(110) In6Mn6La surface [Pma2] / ML-DFT-r2SCAN / workfunction 4.0 eV
Pd (111)/monolayer BiOCl contact / ML-r2SCAN+rVV10 / unrelaxed interfacial cleavage energy 0.6 J/m^2
(110) BiCoRb2 surface [Cmcm] / ML-DFT-r2SCAN / surface energy 0.2 J/m^2
(011) In4IrMg surface [Pmma] / ML-DFT-r2SCAN / workfunction 4.0 eV
(20-1) PdBi2F8 surface [C2/m], from the bulk band edges / ML-DFT-r2SCAN / VBM depth below vacuum 7.4 eV
As6H10BF4N3O2 [P2_1] / ML-r2SCAN+rVV10 / effective mass of electrons 1.9 m₀
BaCr2AsO10 [P-1] / ML-DFT-r2SCAN / effective mass of electrons 17 m₀
TaSe3 (10-1)/InN (11-20) interface, fit 4 / ML-r2SCAN+rVV10 with HSE06 band edges (remark: this method failed a lab check) / n-type Schottky barrier -0.5 eV
BiSc3B4O12 [R32] / ML-r2SCAN+U / elastic shear modulus 57 GPa
Al3AcBaO7 [Cmm2], at 300 K / ML-DFT-r2SCAN / phonon thermal conductivity of the isotopically pure crystal 4 W/mK
CuK2P4O12 [Cc], neutral P vacancy, P-rich / ML-r2SCAN+U / energy of formation 10.6 eV
GaSb0.375As0.625/AlAs, pseudomorphic on In0.0125Al0.9875As(110) / ML-HSE06 with spin–orbit coupling (remark: this method failed a lab check) / valence band offset of GaAs0.625Sb0.375 with respect to AlAs 1.2 eV
Ca9Sc6Hg5N5 [I4/mcm], (103) surface / ML-DFT-r2SCAN / surface energy 1.0 J/m^2
(10-2) MoO3 surface [P2_1/c], from the bulk band edges / ML-DFT-HSE06 / VBM depth below vacuum 9.2 eV
W2BeLa6O16 [P4_2/mnm], antisite W on the La sublattice / ML-DFT-HSE06 (remark: further charges may be stable) / (1+/0) thermodynamic transition level above the valence band edge 3.5 eV
UY3Rb3Te8 [R-3m] / ML-r2SCAN+rVV10 / effective mass of holes 3 m₀